trigonal Ta2C (10-10) deposited on cubic KMgF3 (100), lattice match 2 / ML-r2SCAN+rVV10 with HSE06 band edges (remark: this method failed a lab check) / barrier height Φ_Bn 2.92 eV
face-centered cubic Ag (110) deposited on orthorhombic RuAs2 (010) / ML-r2SCAN+rVV10 with HSE06 band edges (remark: this method failed a lab check) / barrier height Φ_Bn 0.11 eV
cubic FeRh (100) deposited on rhombohedral CuGaO2 (01-12) / ML-r2SCAN+rVV10 with HSE06 band edges (remark: this method failed a lab check) / barrier height Φ_Bn 0.87 eV
P42/mnm RuO2(101) on Pnma Sr2Si(100) / ML-r2SCAN+rVV10 with HSE06 band edges (remark: this method failed a lab check) / barrier height Φ_Bn 0.56 eV
rock-salt InTe (111) deposited on cubic NbRuSb (100) / ML-r2SCAN+rVV10 with HSE06 band edges (remark: this method failed a lab check) / barrier height Φ_Bn 0.29 eV
rhombohedral Ti8C5 (01-12) deposited on tetragonal BaMoO4 (112), lattice match 2 / ML-r2SCAN+rVV10 with HSE06 band edges (remark: this method failed a lab check) / barrier height Φ_Bn 0.69 eV
Fm-3m Cu(111) on P-3m1 Mg3Sb2(10-11) / ML-r2SCAN+rVV10 with HSE06 band edges (remark: this method failed a lab check) / barrier height Φ_Bn 0.01 eV
orthorhombic YGe3 (010) deposited on hexagonal CdSe (10-10) / ML-r2SCAN+rVV10 with HSE06 band edges (remark: this method failed a lab check) / barrier height Φ_Bn -0.19 eV